# Values estimated by a neural network for materials that may not exist (not calculations)

We ran ML-HSE06 hybrid DFT on Hf(SH)$_2$Cd (I222, No. 23) and found that its estimated band gap is 2.5 eV. We ran ML-r²SCAN+rVV10 with HSE06 band edges on Fm-3m LaSe(100) on P-43m Cu3NbS4(100) (remark: this method failed a lab check) and found that its electron barrier is 0.4 eV.